These calculated values have been blurred a little, so none is exact.

Property: E(2+/+) - E_VBM; system: the v_Zn–Sn_Zn complex in wurtzite ZnO; approximate HSE06 value: about -0.2 eV.
Within approximate HSE06 with spin–orbit coupling, the VBO (Si0.625Ge0.375 − Si0.8125Ge0.1875) for the Si1−xGex (x = 0.375)/Si1−xGex (x = 0.1875) heterojunction grown on Ge(001) comes to 0.3 eV.
In this work, the dopant energy at the interface relative to that in bulk GaAs for tellurium substituted for arsenic at the interface of Al0.25Ga0.75As grown on GaAs(001) (impurity sheet density 1.56×10¹⁴ cm⁻²) at the approximate r²SCAN level is -0.03 eV.
The table lists the approximate PBE0 E(2+/+) - E_VBM for the point defect v_O in cubic Y2O3 (Ia-3, #206) as about 3.7 eV.
For Nb migration by the vacancy mechanism in SnO2 (P42/mnm, rutile, on Sn's site, paired with a vacancy of Sn, charge -3), approximate HSE06 gives the migration energy barrier along the [0 0 1] direction as 3.5 eV.
For the energy change on segregation from the bulk for the phosphorus dopant replacing germanium at site 3 of atomic plane 4 (coordinated by 2 Ge and 2 Si) at the interface between Si0.5Ge0.5 and amorphous Ti0.50(Si,Ge)0.50, sample 22, the approximate r2SCAN (VASP, unrelaxed) value is 0.0 eV.
We consider F on O's site next to Si on Hf's site in HfSiO4 (I41/amd) (remark: F_O–Si_Hf(-5) can rearrange into a lower defect; some electrons of F_O–Si_Hf(-5) may be the host's own; F_O–Si_Hf(-5) may not be converged), for which the approximate HSE06 metastable E(4−/5−) - E_VBM is about 7.0 eV.
In this work, the E(0/−) - E_VBM for Ba on Hf's site next to In on Hf's site in monoclinic HfO2 (P21/c) (remark: the host may rearrange around Ba_Hf–In_Hf(0); the host may rearrange around Ba_Hf–In_Hf(-1)) at the approximate PBE0 level is about 1.05 eV.
